Machine-learning estimates, not calculations

crystal  theory  remark  interface separation energy [J m⁻²]
Pm-3m Sc3InN(110) on P-3m1 PtS2(0001)  estimated r2SCAN+rVV10  this method failed a lab check: work of separation  2.16
Fm-3m Al(110)/P63/mmc AgAlO2(10-10) interface  estimated r2SCAN+rVV10  this method failed a lab check: work of separation  2.13
P4/mmm MnAl(001)/Fd-3m Si(100) interface  estimated r2SCAN+rVV10  this method failed a lab check: work of separation  3.92
P63/mmc Ti(10-11)/I41/amd ScPO4(110) interface  estimated r2SCAN+rVV10  this method failed a lab check: work of separation  1.77